Within ML-HSE, ZnZrF₆ [P-1] is found to have an estimated energy band gap of 7.95 eV.